Approximate values from a learned model for real and hypothetical materials:

ML-r²SCAN+rVV10 gives monoclinic As1 Cl3 O1 (space group P2$_1$/c, #14) (at a temperature of 300 K) a k$_L$ (no isotope scattering) of 0.54 W m-1 K-1.

ML-r²SCAN+rVV10 with HSE06 band edges predicts that a cubic VH$_2$(111)/low-BaSi$_2$O$_5$(100) stack (remark: this method failed a lab check) has an electron Schottky barrier of 4.44 eV.

ML-r²SCAN+rVV10 predicts that amorphous Sn66Mg22Ga12 oxide (remark: a learned potential made the glass) has an elastic modulus (E) of 130 GPa.

ML-r2SCAN meta-GGA gives rhombohedral Ag12 Ba2 Te7 (space group R3m, #160) a formation energy of -0.44 eV per atom.

ML-HSE06 hybrid DFT predicts that monoclinic Ba1 Ca1 In1 Nb3 O12 Ti1 (space group P2$_1$/c, #14) has an estimated E$_{gap}$ of 2.07 eV.

ML-r²SCAN+rVV10 with HSE06 band edges predicts that the 1L MoSe$_2$/Rh(110) interface (remark: this method failed a lab check) has an electron Schottky barrier of 0.87 eV.

ML-r²SCAN+rVV10 predicts that trigonal Al2 S2 Te3 Zn2 (space group P$\bar{3}$m1, #164) (remark: without LO-TO splitting) has an ω$_{max}$(Γ) of 551 cm-1.

ML-r2SCAN meta-GGA gives monoclinic C6 Cr2 Ta9 W1 (space group Cm, #8) an incompressibility of 264 GPa.